orthorhombic NaSnB6 [Cmce] was studied in ML-r²SCANh (remark: without LO-TO splitting), where its highest optical phonon frequency at Γ equals 1054 cm^-1.
orthorhombic LiMgCd7Se8S2 [Ima2] was studied in ML-r²SCAN (remark: without LO-TO splitting), where its highest optical phonon frequency at Γ equals 353 cm^-1.
monoclinic Mo(PO4)(OH) [C2/c] was studied in ML-r²SCAN (remark: without LO-TO splitting), where its highest optical phonon frequency at Γ equals 3116 cm^-1.
tetragonal nickel cobaltite [I41/a] was studied in ML-r²SCAN+U (remark: without LO-TO splitting), where its highest optical phonon frequency at Γ equals 675 cm^-1.
orthorhombic Mn3N [Cmcm] was studied in ML-r²SCAN (remark: without LO-TO splitting), where its highest optical phonon frequency at Γ equals 572 cm^-1.
monoclinic CuGe4AlSe8 [P21/c] was studied in ML-r²SCAN (remark: without LO-TO splitting), where its highest optical phonon frequency at Γ equals 352 cm^-1.
Within ML-r²SCAN+U, monoclinic copper(II) tantalate [P21/c] (remark: without LO-TO splitting) is found to have a highest optical phonon frequency at Γ of 898 cm^-1.
Within ML-HSEsol, monoclinic RbLaInFeTe4 [P21/m] (remark: without LO-TO splitting) is found to have a highest optical phonon frequency at Γ of 219 cm^-1.